However they are worded, all statements below give machine-learned estimates of the named method's results, not calculations or measurements. Some random noise has been added.

Turning to one Hf atom in place of a host Si atom next to S substituting for C in 3C-SiC, the ML-predicted HSE06 neutral complex binding energy amounts to 0.6 eV.
Property: binding energy (separated minus paired, all defects neutral); system: hexagonal La2O3 in which a vacancy on the La sublattice has captured a single F interstitial; ML-predicted HSE06 value: 0.4 eV.
The ML-predicted HSE06 number for the pair binding energy of the Ge_Y substitutional defect and one Ti atom in place of a host Y atom on neighbouring sites in bixbyite Y2O3 (remark: all defects neutral) is 0.3 eV.
Q: What is the ML-predicted HSE06 defect-pair binding energy for Ti at an interstitial site in the first coordination shell of a single Sc atom replacing In in In0.5Ga0.5As, with In and Ga in alternate (001) planes (the real alloy is mostly random) (remark: all defects neutral)? A: 0.4 eV.
In this work, the neutral-pair binding energy for the 1NN complex of Fe at an interstitial site with N occupying one O site in α-quartz SiO2 at the ML-predicted HSE06 level is 5.28 eV.
The ML-predicted HSE06 value of the binding energy (neutral pair relative to its separate neutral parts, positive if bound) for a complex of one Ti atom in an interstitial position and substitutional Cr on the Zn site at nearest-neighbour separation in zinc-blende ZnS is about 2.5 eV.
For the 1NN complex of the Si_O substitutional defect with one C atom in place of a host O atom in bixbyite Y2O3, ML-predicted HSE06 gives the neutral-pair binding energy as about 2.4 eV.
The entry for F substituting for O and La occupying one Zn site on neighbouring sites in ZnO records the ML-predicted HSE06 defect binding energy (pair and separate parts all uncharged, positive means bound) as about 0.42 eV.
The ML-predicted HSE06 prediction for the pair binding energy (neutral charge states, negative if unbound) of anatase TiO2 containing one C atom in place of a host O atom and Pd at a site normally held by Ti as nearest neighbours is 1.4 eV.
ML-predicted HSE06 | Sn on the W sublattice adjacent to Br substituting for Se in WSe2 (P63/mmc) (remark: all defects neutral) | pairwise binding energy | 1.6 eV
Our ML-predicted HSE06 estimate of the pair binding energy for the Co-on-B substitution directly beside one Pd atom in place of a host B atom in bulk hexagonal BN (remark: all defects neutral) is 1.5 eV.
With exchange and correlation described by ML-predicted HSE06, the pair binding energy for a single In atom replacing W immediately neighbouring an empty W lattice site in bulk 2H-WS2 (remark: all defects neutral) is about 0.2 eV.
Evaluating the neutral-state binding energy for the nearest-neighbour pair of substitutional Ga on the Ca site and a single N interstitial in CaF2 with ML-predicted HSE06 gives 6.6 eV.
Property: pairing energy (isolated neutral defects minus neutral pair, positive if bound); system: Cu at a site normally held by Zr and a single Nb interstitial on neighbouring sites in ZrSiO4 (I41/amd); ML-predicted HSE06 value: 8.6 eV.
The entry for bixbyite In2O3 with a vacancy left by a missing In atom sitting right next to Bi at a site normally held by In records the ML-predicted HSE06 neutral-state binding energy as 3.14 eV.
Within the ML-predicted HSE06 approximation, the pairwise binding energy for the 1NN complex of Sn substituting for Ga with a single Cl atom replacing Sb in GaSb (remark: all defects neutral) takes the value 0.7 eV.
For the first-neighbour pair formed by an interstitial Mn atom and an interstitial Nb atom in monoclinic ZrO2, the ML-predicted HSE06 neutral-state binding energy is 0.5 eV.
